Formula; Symmetry; System; Method; Result
cubic Co₂ZnGa; Fm3̄m; -; ML-DFT-r2SCAN; magnetic moment per atom 0.000 μ_B/atom
rhombohedral La₄VZn₂Al; R3̄m; -; ML-DFT-r2SCAN; ħω_p (max) 2.22 eV
triclinic CaTi₃Ge₆; P1̄; -; ML-DFT-r2SCAN; ρ × λ (best axis) 27.3 ×10⁻¹⁶ Ω m²
tetragonal NaAgTe; P4/nmm; neutral Na monovacancy (V_{Na}), Na-rich; ML-DFT-r2SCAN; E_f (unrelaxed) 1.90 eV
hexagonal LiSc₅Pd₃; P6₃/mcm; -; ML-DFT-r2SCAN; atomic volume 19.0 A^3/atom
hexagonal TiRu₆Ge₆; P6/mmm; -; ML-DFT-r2SCAN; second-order elastic constant C44 81.9 GPa
triclinic AgSnVF₆; P1; -; ML-r2SCAN+U+rVV10; dE_g/dP -26 meV/GPa
cubic AuAgSn; F4̄3m; -; ML-DFT-r2SCAN; second-order elastic constant C12 80 GPa
Mg9Sc3Zn12Ag8; P3m1; -; ML-DFT-r2SCAN; second-order elastic constant C13 44 GPa
monoclinic NaAl₃Si₂MoO₁₂; C2/m; -; ML-DFT-r2SCAN; vibrational free energy F_vib at T = 298 K 69 meV atom⁻¹
tetragonal Zr₄Zn₈B₃TeIr₈; P4/mmm; -; ML-DFT-r2SCAN; lowest plasmon energy ħω_pl 17.0 eV
trigonal SrCaCu₁₆Te₆; P3m1; -; ML-DFT-r2SCAN; 400–700 nm absorption cross section per volume of a sphere in water in the small-particle limit 13.1 μm²/μm³
trigonal SmTl₂Cu₈Hg; P3m1; -; ML-DFT-r2SCAN; modulus of hydrostatic compression 102 GPa
monoclinic PtO(SeO₄); P2₁/c; -; ML-r2SCAN + spin-orbit coupling; spin-splitting energy ΔE (CB) 0.0 meV
monoclinic KH₃Se₂O₆; P2₁/c; -; ML-DFT-HSE06; optical reflectivity at photon energies below E_g 0.0581
hexagonal Ti₂MnAs; P6₃/mmc; -; ML-DFT-r2SCAN; S-wave velocity V_S 3.23 km s⁻¹